Machine-learning estimates for real and hypothetical materials (not first-principles results):

Calculations on Bi(0001) on Sr-ended SrHfO3(010) (orthorhombic perovskite structure) with ML-r2SCAN+rVV10 with HSE06 band edges yield an n-SBH of 3.57 eV.
Calculations on Ag (111) on top of CaTiO₃ (100) with ML-r2SCAN+rVV10 with HSE06 band edges yield an n-SBH of 0.29 eV.
With ML-r2SCAN+rVV10 with HSE06 band edges, we obtain for CuPd (110) on top of Bi₂O₃ (1̄01) an n-SBH of 1.74 eV.
Calculations on Al (111) on top of corundum-structured In₂O₃ (011̄2) with ML-r2SCAN+rVV10 with HSE06 band edges yield an n-SBH of -0.58 eV.
With ML-r2SCAN+rVV10 with HSE06 band edges, we obtain for TiN (001) on top of SnO₂ (110) an n-SBH of -0.60 eV.
Calculations on Pt (111) on top of LiCl (001) with ML-r2SCAN+rVV10 with HSE06 band edges yield an n-SBH of 4.85 eV.
Calculations on CuPd(110) on LiCl(110) (rock salt structure) with ML-r2SCAN+rVV10 with HSE06 band edges yield an n-SBH of 4.09 eV.
With ML-r2SCAN+rVV10 with HSE06 band edges, we obtain for Na(110) on La2SiO5(−101) (X1 oxyorthosilicate structure) an n-SBH of 1.47 eV.
Calculations on Au (111) on top of CaMoO₄ (112) with ML-r2SCAN+rVV10 with HSE06 band edges yield an n-SBH of 1.39 eV.
Calculations on Hf(0001) on Ta2O5(100) (B-type pentoxide structure) with ML-r2SCAN+rVV10 with HSE06 band edges yield an n-SBH of 0.73 eV.
Calculations on Cd (0001) on top of GaN (101̄0) with ML-r2SCAN+rVV10 with HSE06 band edges yield an n-SBH of 1.21 eV.
Calculations on Ni(111) on MgWO4(−111) (wolframite structure) with ML-r2SCAN+rVV10 with HSE06 band edges yield an n-SBH of 0.97 eV.
With ML-r2SCAN+rVV10 with HSE06 band edges, we obtain for Bi(0001) on LaInO3(010) (orthorhombic perovskite structure) an n-SBH of 1.57 eV.
Calculations on Ir (111) on top of LaGaO₃ (010) with ML-r2SCAN+rVV10 with HSE06 band edges yield an n-SBH of 3.05 eV.
With ML-r2SCAN+rVV10 with HSE06 band edges, we obtain for Sb (0001) on top of B₂O₃ (011̄1) an n-SBH of 3.17 eV.
With ML-r2SCAN+rVV10 with HSE06 band edges, we obtain for Cd (0001) on top of CeO₂ (110) an n-SBH of 0.93 eV.
Calculations on Co(0001) on YTaO4(010) (M′-fergusonite structure) with ML-r2SCAN+rVV10 with HSE06 band edges yield an n-SBH of 1.20 eV.
With ML-r2SCAN+rVV10 with HSE06 band edges, we obtain for Pd (001) on top of MgF₂ (101) an n-SBH of 3.79 eV.
Calculations on Cu (001) on top of brookite-structured TiO₂ (110) with ML-r2SCAN+rVV10 with HSE06 band edges yield an n-SBH of 0.39 eV.
With ML-r2SCAN+rVV10 with HSE06 band edges, we obtain for NiAl(110) on Y2O3(110) (bixbyite structure) an n-SBH of 2.09 eV.
With ML-r2SCAN+rVV10 with HSE06 band edges, we obtain for Sn (100) on top of BaO (110) an n-SBH of 0.42 eV.
Calculations on Zn (0001) on top of MgF₂ (100) with ML-r2SCAN+rVV10 with HSE06 band edges yield an n-SBH of 2.16 eV.
With ML-r2SCAN+rVV10 with HSE06 band edges, we obtain for Ta(110) on WO3(010) (monoclinic tungsten trioxide structure) an n-SBH of -0.17 eV.
Calculations on Pd (111) on top of SnO₂ (110) with ML-r2SCAN+rVV10 with HSE06 band edges yield an n-SBH of 0.22 eV.